Output of a DFT surrogate for materials that may not exist (not first-principles results):

We ran ML-r2SCAN on Ca<sub>3</sub>Tl (space group Pnma) and found that its plasma frequency is 1.64 eV. When Al4ZrZn5 (space group P4/mmm) is calculated with ML-r2SCAN, the plasma frequency is 5.36 eV. When ScAg<sub>4</sub>Al<sub>8</sub> (space group I4/mmm) is calculated with ML-r2SCAN, the plasma frequency is 4.35 eV. We ran ML-r2SCAN on Sr<sub>2</sub>Ir<sub>4</sub>ZnAs<sub>3</sub> (space group P-4m2) and found that its plasma frequency is 3.34 eV. When Ca<sub>2</sub>RhCu<sub>3</sub>Ga<sub>4</sub> (space group P-4m2) is calculated with ML-r2SCAN, the plasma frequency is 5.11 eV. When ThCo<sub>3</sub>Ni<sub>2</sub> (space group P6/mmm) is calculated with ML-r2SCAN, the plasma frequency is 3.65 eV. When Zr<sub>5</sub>Mo (space group C2/m) is calculated with ML-r2SCAN, the plasma frequency is 3.96 eV. When TiFeRuGa (space group F-43m) is calculated with ML-r2SCAN, the plasma frequency is 2.47 eV. We ran ML-r2SCAN on RbTi<sub>4</sub>N<sub>5</sub> (space group R-3m) and found that its plasma frequency is 3.37 eV. We ran ML-r2SCAN on YPd3Zn2 (space group P6/mmm) and found that its plasma frequency is 5.26 eV. When LiTh<sub>3</sub>U<sub>2</sub>Tl<sub>3</sub>Te<sub>9</sub> (space group P-62m) is calculated with ML-r2SCAN+rVV10, the plasma frequency is 1.13 eV. We ran ML-r2SCAN on Ca<sub>2</sub>Hf<sub>4</sub>Zr<sub>9</sub>Al<sub>4</sub>Si<sub>8</sub> (space group Cm) and found that its plasma frequency is 2.21 eV. We ran ML-r2SCAN on Zn<sub>3</sub>Si<sub>4</sub> (space group C2/m) and found that its plasma frequency is 4.99 eV. We ran ML-r2SCAN on Mg<sub>6</sub>AgAu (space group P-6m2) and found that its plasma frequency is 6.43 eV. When CaNi<sub>2</sub>Ga<sub>2</sub> (space group P4/nmm) is calculated with ML-r2SCAN, the plasma frequency is 4.69 eV. We ran ML-r2SCAN on Sc<sub>4</sub>AuGaO (space group Cmcm) and found that its plasma frequency is 1.10 eV.